These calculated values have been blurred a little, so none is exact

formula  space group  case  functional  remark  result
GaN  -  diffusing H interstitials in the +1 charge state, wurtzite  approximate r2SCAN  -  energy barrier for diffusion (excluding formation) (within the (0 0 1) plane) 1.27 eV
polar orthorhombic HfO2  -  Y-on-Hf substitution in the first coordination shell of one C atom in place of a host O atom  approximate HSE06  -  binding energy for C_O(+2) + Y_Hf(-1) → C_O–Y_Hf(+1) 0.94 eV
monoclinic ZrO2  P21/c  nearest-neighbour pair of La occupying one Zr site and Y substituting for Zr  approximate HSE06  -  binding energy (positive if they attract) (La_Zr(-1) + Y_Zr(-1) → La_Zr–Y_Zr(-2)) -0.32 eV
α-Al2O3  -  complex of Ge at an Al site and substitutional La on the Al sublattice  approximate HSE06  -  reaction energy gain for Ge_Al(-1) + La_Al(0) → Ge_Al–La_Al(-1) 0.59 eV
Si-I  -  Ga on Si's site next to interstitial C  approximate HSE06  the host may rearrange around Ga_Si–C_i(+1)  energy of the +1/0 transition above the valence band top 0.09 eV
4H-SiC  P63mc  Ge_Si substitution next to Sc in place of one Si atom  approximate HSE06  at or just beyond a band edge in HSE06  distance of the +1/0 level below the conduction band 3.31 eV
HfZrO4  Pc  C substituting for O and a single W atom replacing Hf on neighbouring sites, an ordered alloy  approximate HSE06  -  pair binding energy (C_O(-2) + W_Hf(0) → C_O–W_Hf(-2)) 0.7 eV
rock-salt MgO  -  interstitial He atoms [0]  approximate r2SCAN  -  energy barrier for diffusion (excluding formation) (in all three dimensions) 0.49 eV